Estimates, from a fitted model

For each compound: ML-estimated formation enthalpy [eV/atom]; ML-estimated indentation hardness [GPa]; ML-estimated bulk modulus [GPa]; ML-estimated volume per atom [Å³]; ML-estimated Young's modulus [gigapascals]
Cd(HS)2: -0.39, 1.05, 19, 18.09, 24.2
IrAg: 0.28, 2.06, 200, 15.35, 202
NaCaN: -0.53, 4.04, 66, 16.92, 89
SrNd₂O₄: -3.53, 6.0, 110, 15.91, 139
Ca₅PN₅: -1.15, 6.8, 100, 15.36, 126
Pr₂O: -2.05, 3.29, 67, 22.9, 86
EuBr₂: -2.38, 0.68, 29, 31.8, 32.5
Ni₇Co: -0.03, 1.40, 190, 10.92, 228
P₅Te₈: 0.04, 1.79, 26, 27.7, 41.5
KDy₂Au₅F₂₂: -2.05, 1.99, 20, 15.75, 26.9
YBrO [P4/nmm]: -3.31, 2.86, 44, 20.1, 67
Al4TiO8: -3.36, 12.2, 170, 10.13, 273
PrBe: -0.06, 2.15, 50, 21.9, 73
GeSb₂Br₁₀: -0.64, 0.61, 11, 35.2, 15.0
Zr₂O₃: -3.36, 12.4, 180, 12.23, 226
NaTaS₆: -0.81, 1.93, 24, 21.8, 32.5
Cd2Pd3O8: -0.77, 7.1, 150, 12.11, 130
CuBi₂S₄: -0.35, 1.32, 46, 23.2, 47.3
Br₃Cl₈MnNa₉: -1.94, 0.418, 24, 24.9, 28.7
DyO₄: -1.96, 3.71, 90, 12.67, 94
Fe3PBr11: -0.67, 1.07, 14, 29.1, 19.0
Pd5Sn3S12: -0.46, 2.69, 38, 20.3, 53
Rb2PtCl4: -1.58, 0.72, 13, 31.9, 18.2
CoH₂: 0.03, 4.54, 140, 5.79, 173